Machine-learning estimates, not calculations

Zn(0001)/Sc-terminated aluminium diboride-type ScB2(11−21) interface by ML-predicted r2SCAN+rVV10 (remark: this method has passed no lab check, and failed one on pairs that react) -> W_sep 1.88 J/m2
CaMoO4(112) grown on TlSbTe2(0001) by ML-predicted r2SCAN+rVV10 -> W_sep 0.28 J/m2